Properties predicted by machine learning for possibly hypothetical materials (not simulated directly):

ML-DFT (r2SCAN) run on Li2IrAgH6 (P1) finished: mh* = 0.9 m0
ML-hybrid DFT (HSE06) run on AgIrPd5AuO11 (P-31c) finished: predicted band gap = 0.0 eV